To the reader: each result here is what a machine-learned model estimates the named functional would give, not a calculation or measurement. Some random noise has been added.

In the surrogate r2SCAN description of the Al interstitial at the interface between V (bcc) and Si (110) (remark: an idealized interface), the bulk-to-interface transfer energy (dopant energy at the best interface site minus that in the semiconductor) is -2.8 eV.
Surrogate r2SCAN best-site segregation energy for Ga on a host lattice site at an interface site in the TiAl₃/Ge (100) stack (remark: an idealized interface): about -0.8 eV.
In this work, the segregation energy per atom (most stable interface position minus a position inside the semiconductor) for Al substituting for Ge where a-SiO₂ meets Ge (100) (remark: an idealized interface; a learned potential made the glass) at the surrogate r2SCAN level is -2.0 eV.
In this work, the interface segregation energy (lowest-energy interface site minus semiconductor bulk site) for the YIn/Si (111) heterointerface hosting the Al_Si substitutional defect (remark: an idealized interface) at the surrogate r2SCAN level is -1.4 eV.
Property: bulk-to-interface segregation energy; system: the Ta_i defect at the boundary between SiGe (110) and a film of Pt₂Si (ThH2 type) (remark: an idealized interface); surrogate r2SCAN value: -2.3 eV.
Turning to an interface between V₂B₃ and Si (100) containing one Sb atom in place of a host Si atom (remark: an idealized interface), the surrogate r2SCAN bulk-to-interface segregation energy amounts to about -1.08 eV.
What does surrogate r2SCAN give for the interface segregation energy (referenced to the dopant inside the semiconductor, negative if the best interface site attracts it) of As at a site normally held by Si at an interface site in the NiGe/SiGe (100) stack (remark: an idealized interface)? -1.1 eV.
Entry for a single Te atom replacing Si where In meets SiGe (100) (remark: an idealized interface): surrogate r2SCAN segregation energy (best interface site versus semiconductor bulk, negative values favour pile-up) = -1.4 eV.
